Surrogate-model predictions

When a complex of a Cd-on-Si substitution and an Al-on-Si substitution in α-quartz silicon(IV) oxide (space group P3₂21) is calculated with surrogate hybrid DFT (HSE06), the association energy (energy released on pairing) for Al_Si⁻ + Cd_Si⁰ -> (Al_Si-Cd_Si)⁻ is 0.86 eV.

When a complex of H at an interstitial site and a Ru-on-C substitution in 4H-carborundum (space group P6₃mc) is calculated with surrogate hybrid DFT (HSE06), the association energy (energy released on pairing) for Fermi level at the conduction band minimum is 0.66 eV.

We ran surrogate hybrid DFT (HSE06) on Ag on Sn's site next to Fe on Sn's site in alpha-SnO (space group P4/nmm) (remark: shallow levels aren't counted) and found that its (+/0) CTL above the VBM is 0.15 eV.

When a complex of a Ti-on-B substitution and a C-on-N substitution in cubic boron nitride is calculated with ML-hybrid DFT (HSE06) (remark: shallow levels aren't counted), the (+/0) CTL above the VBM is 0.08 eV.

When a complex of a S-on-O substitution and an In-on-Zr substitution in monoclinic zirconium(IV) oxide is calculated with ML-hybrid DFT (HSE06), the association energy (energy released on pairing) for neutral defects is 1.62 eV.

When a complex of Cr at an interstitial site and a Sc-on-Zr substitution in hafnium zirconate (space group Pc) (alloy in an ordered configuration) is calculated with ML-estimated hybrid DFT (HSE06), the association energy (energy released on pairing) for Fermi level at the host's own trapped hole's level is 0.11 eV.

When Ta migration by the interstitial mechanism in BeO (space group P63mc) (wurtzite, charge +1) is calculated with estimated DFT (r2SCAN), the migration barrier is 1.71 eV.

When a complex of a Ti-on-O antisite and a C-on-Sr substitution in antiferrodistortive strontium titanium trioxide is calculated with surrogate hybrid DFT (HSE06), the association energy (energy released on pairing) for C_Sr²⁻ + Ti_O⁰ -> (C_Sr-Ti_O)²⁻ is 3.28 eV.

When S migration by the vacancy mechanism in CaF2 (space group Fm-3m) (fluorite-type, on F's site, paired with a vacancy of F, charge -2) is calculated with ML-predicted hybrid DFT (HSE06), the migration barrier is 2.79 eV.

We ran ML-estimated hybrid DFT (HSE06) on a complex of Cr at an interstitial site and a Mg-on-Hf substitution in ferroelectric orthorhombic hafnium(IV) oxide (remark: shallow levels aren't counted) and found that its (+/0) CTL above the VBM is 2.76 eV.

We ran estimated hybrid DFT (HSE06) on a complex of a Zr-on-B substitution and a F-on-As substitution in zinc-blende boron monoarsenide and found that its association energy (energy released on pairing) for F_As²⁻ + Zr_B⁺ -> (F_As-Zr_B)⁻ is 2.96 eV.

We ran surrogate hybrid DFT (HSE06) on a complex of a N-on-As substitution and an Al-on-Ga substitution in zinc-blende gallium monoarsenide (space group F4̄3m) and found that its association energy (energy released on pairing) for Al_Ga⁰ + N_As⁰ -> (Al_Ga-N_As)⁰ is 0.27 eV.